ML estimates for real and hypothetical materials:

compound  space group  functional  bulk elastic modulus [GPa]
KNaSc2Cu2S6  Cmc2_1  ML-r²SCAN+rVV10  54